Neither calculated nor measured, every value below is a machine-learned model's estimate of what the named method would find. Some random noise has been added.

At the estimated HSE06 level, the trapping energy (energy released when the neutral cluster binds one more neutral interstitial) for silicon containing one Ag atom in an interstitial position attached to a single In3V defect is 2.4 eV.
With the estimated r2SCAN functional, the relaxed work of separation (cost per unit area of detaching the film, with the impurity on the more favourable face) for the NiAl(110)/Hf-ended SrHfO3(101) (orthorhombic perovskite structure) interface after the addition of 9.0 atoms of C per square nanometre (remark: not checked against measurements) works out to 0.89 J/m2.
The short answer is that the estimated HSE06 neutral complex binding energy for the F-on-Si substitution as a nearest neighbour of Ag on the Si sublattice in Si (Fd-3m) is about 2.9 eV.
The short answer is that the estimated HSE06 neutral complex binding energy for Bi occupying one Al site as a nearest neighbour of Fe substituting for Al in AlAs (F-43m) is about 1.18 eV.
Using estimated r2SCAN, we find that the relaxed film-substrate work of separation for pseudobrookite-type Ta3N5(110) coated with Cu(001), with a sheet density of 8.0e14 Cl atoms per cm² at the boundary (remark: not checked against measurements) is 0.09 J/m2.
Turning to the nearest-neighbour configuration of the Sc_i defect and S substituting for Sb in GaSb (F-43m), the estimated HSE06 pair dissociation energy (energy needed to split the neutral pair into isolated neutral defects) amounts to about 0.28 eV.
According to estimated HSE06, the pair stabilization energy (energy saved by combining two neutral defects into a neutral complex) for Bi occupying one Ge site adjacent to Pt substituting for Si in SiGe, ordered as zinc blende (the real alloy is random) equals 1.6 eV.
The value we adopt for the estimated HSE06 binding energy (cost of moving the two defects far apart, all species neutral) of Pd substituting for Si in the first coordination shell of an interstitial vanadium atom in SiGe (F-43m) is about 1.7 eV.
With exchange and correlation described by estimated HSE06, the pairwise binding energy for a complex of the N interstitial and the S interstitial at nearest-neighbour separation in zinc-blende BAs (remark: all defects neutral) is 1.7 eV.
The estimated r2SCAN result for the relaxed interfacial work of separation of a film of Pd(111) on La2O3(0001) (A-type sesquioxide structure) with 3.7e14 atoms/cm² of Mg at the interface (remark: not checked against measurements) is about 1.1 J/m2.
The estimated HSE06 number for the binding energy (energy released when two neutral defects form a neutral pair) of a single Ni atom replacing Zr next to Te substituting for O in monoclinic ZrO2 is 3.4 eV.
The estimated r2SCAN+rVV10 data give the relaxed work of adhesion for an interface holding 7.8 atoms of F per square nanometre between Al(111) and MgB-ended aluminium diboride-type MgB2(10-14) (remark: this method has passed no lab check, and failed one on pairs that react) as about 0.84 J/m².
The predicted neutral complex binding energy for the 1NN complex of a single Sr atom replacing Ge with B at an interstitial site in SiGe, using estimated HSE06, is about 3.4 eV.
Estimated HSE06 predicts the pair binding strength (energy by which the neutral pair lies below its separate neutral constituents) for an interstitial Fe atom next to interstitial N in TiO2 (P42/mnm) to be about 3.30 eV.
For the first-neighbour pair formed by an adsorbed Al atom and Ga occupying one Te site in monolayer MoTe2, the pair binding energy (energy of the isolated neutral defects minus that of the neutral pair) expected from estimated HSE06 is 1.2 eV.
For Au(111) bonded to Ta-ended Ta2N(0001) (ε-Fe2N structure) with H at 4.1 atoms per nm² in between (remark: not checked against measurements), we find the estimated r2SCAN work of separation to be about 2.9 J/m².
For the segregation energy (negative when the best interface site is more stable than a site inside the semiconductor) for substitutional Se on the Si site at the SiGe(001) face beneath a layer of Hf2Ga (remark: an idealized interface), the estimated r2SCAN value is about -3.02 eV.
